Learned estimates of DFT results for real and hypothetical materials:

Formula	Space group	Case	Method	Remark	Result
Zn$_{8}$VHf$_{3}$	R3m	-	ML-r2SCAN	-	enthalpy of formation -0.25 eV/atom
tantalum	P6$_{3}$/mmc	single niobium impurity atom	ML-r2SCAN	-	E$_{sol}$ relative to the pure solute element 0.12 eV
Pd$_{4}$Y$_{3}$Ca	P4/mmm	(112) facet	ML-r2SCAN	-	E$_{vac}$ − E$_{F}$ 3.12 eV
VBa$_{6}$O$_{8}$	Fm-3m	-	ML-r2SCAN	-	predicted E$_{gap}$ 0.41 eV
Rh$_{6}$YGe$_{4}$	P-6m2	-	ML-r2SCAN	-	plasma frequency 3.07 eV
La$_{2}$Hf$_{2}$O$_{7}$(110) with a trigonal La$_{2}$O$_{3}$(01-11) overlayer	-	-	ML-r2SCAN+rVV10 with HSE06 band edges	-	valence band discontinuity ΔE$_{v}$ (positive if higher in La$_{2}$O$_{3}$) 0.48 eV
Hg0.125Mg0.875S0.9375Se0.0625/In0.3125Al0.6875P on GaAs(110)	-	-	ML-HSE06 + spin-orbit coupling	this method failed a lab check	conduction band discontinuity ΔE$_{c}$ (positive if higher in In$_{0.3125}$Al$_{0.6875}$P) 0.14 eV
Al$_{16}$Zn$_{8}$Ga$_{16}$Se$_{39}$	P-6m2	-	ML-HSE06	-	predicted E$_{gap}$ 1.83 eV
Y8Zn3NiSn4O24	P21	-	ML-r2SCAN	without LO-TO splitting	highest optical phonon frequency at Γ 672 cm-1
NiSnVO6	P-421m	-	ML-r2SCAN	-	shear modulus of elasticity 85 GPa
NbTaTi$_{2}$	Fm-3m	(111) facet	ML-r2SCAN	-	E$_{vac}$ − E$_{F}$ 3.57 eV
LaPt2P2	I4/mmm	-	ML-r2SCAN	without LO-TO splitting	highest optical phonon frequency at Γ 383 cm-1
Ge$_{4}$Se$_{3}$S	P-1	Se$_{\mathrm{S}}$, under the most favorable growth conditions for the defect	ML-r2SCAN+rVV10 with HSE06 band edges	further charges may be stable	E$_{form}$ (E$_{F}$ at midgap) 0.01 eV
SiInO$_{x}$ glass (Si:In = 51:49)	-	-	ML-r2SCAN+rVV10	a learned potential made the glass	mass density ρ$_{m}$ 4.47 g/cm3
interface between Ni$_{2}$Si and F-terminated diamond(110)	-	-	ML-r2SCAN	-	interfacial energy -2.81 J/m2
MgYLaSiO$_{6}$	P2$_{1}$	-	ML-HSE06	-	predicted E$_{gap}$ 6.56 eV